Surrogate-model predictions

Calculations on the nearest-neighbour pair of the Si-on-Hf substitution and Mo at a site normally held by Hf in m-HfO2 with ML-predicted HSE06 yield a reaction energy gain for Mo_Hf(+2) + Si_Hf(+1) → Mo_Hf–Si_Hf(+3) of 0.21 eV.

With surrogate HSE06, we obtain for a nearest-neighbor pair of Zn substituting for Si and Ge replacing a Si atom in 4H-SiC (remark: shallow levels aren't counted) a transition level above valence band (0/-1) of 0.43 eV.

With ML-predicted HSE06, we obtain for the first-neighbour pair formed by a vacancy on the N sublattice and the N monovacancy in wurtzite GaN a binding energy (positive if they attract) (v_N(0) + v_N(0) → v_N–v_N(0)) of 1.07 eV.